Surrogate-model predictions

Formula; Case; Method; Remark; Location of ε(0/-2) above the valence band edge [eV]
monoclinic HfO2; nearest-neighbor pair of a missing hafnium atom and substitutional barium on the hafnium sublattice; ML-HSE06; shallow levels aren't counted; 1.79